All values below are estimates from a machine-learned model of what the named method would give, not calculations or measurements. Some random noise has been added.

Checked the estimated DFT-r2SCAN energy of segregation (dopant at the optimal interface site minus dopant in the semiconductor) for a single Sn atom replacing Si placed at the Zn-on-Si(110) interface (remark: an idealized interface) and got -0.6 eV.
The estimated r2SCAN+rVV10 relaxed separation work (lower of the values for leaving the impurity on the film or on the substrate) for an overlayer of Pb(111) on Ti-terminated Ti5Si3(10-11) (Mn5Si3 type) with 5.7 atoms/nm² of H at the buried interface (remark: this method has passed no lab check, and failed one on pairs that react) is 1.4 J/m².
What does estimated DFT-r2SCAN give for the segregation energy (final minus initial energy as the dopant leaves the semiconductor interior for the best interface site) of the PtPb4/Ge(111) heterointerface hosting the B_Ge substitutional defect (remark: an idealized interface)? -0.28 eV.
For Se on O's site next to interstitial F in HfO2 (Pca21), the pairing energy (neutral pair from neutral constituents, positive = bound) expected from estimated DFT-HSE06 is about 0.0 eV.
For the binding energy (positive if they attract) (between neutral defects) of substitutional barium on the germanium site complexed with substitutional hafnium on the germanium site in zinc-blende Si$_{0.5}$Ge$_{0.5}$ (F$\bar{4}$3m, atomically ordered alloy), estimated DFT-HSE06 yields 1.1 eV.
The estimated DFT-HSE06 result for the Eb (positive means attraction) for neutral pair from neutral constituents of zirconium at the gallium position complexed with rhenium at the indium position in CuAu-I ordered In0.5Ga0.5As (an ordered alloy) is 0.40 eV.
With exchange and correlation described by estimated DFT-r2SCAN, the segregation energy per dopant atom for an interstitial Ag atom at the junction of VGe2 (CrSi2 type) and Si(001) (remark: an idealized interface) is -2.3 eV.
The short answer is that the estimated DFT-r2SCAN dopant segregation energy (positive if the dopant prefers the semiconductor interior to every interface site) for Be at a site normally held by Si at the interface between a-Ta0.7La0.3O2.2 and Si(001) (remark: an idealized interface; a learned potential made the glass) is -1.3 eV.
Going by estimated DFT-HSE06, the binding energy (positive if they attract) (between neutral defects) for Co on Zn's site next to interstitial S in zinc-blende ZnS (F-43m) should be 3.1 eV.
Estimated interfacial segregation energy (energy at the preferred interface site, taking the semiconductor interior as zero) for interstitial W at the buried interface of Li (bcc)-covered Ge(111) (remark: an idealized interface) (estimated DFT-r2SCAN): -2.5 eV.
What does estimated DFT-r2SCAN give for the bulk-to-interface segregation energy of an interface between Er5Si3 and Ge(111) containing a single Ni interstitial (remark: an idealized interface)? about -2.0 eV.
Modelling an interface between Cu and Ge(110) containing the Mo interstitial (remark: an idealized interface) with estimated DFT-r2SCAN, one finds that the interface segregation energy (lowest-energy interface site minus semiconductor bulk site) is about -1.9 eV.
We consider the (S_i–Te_Ge) defect complex in diamond-cubic Ge, for which the estimated DFT-HSE06 binding energy (positive if they attract) (between neutral defects) is about 1.0 eV.
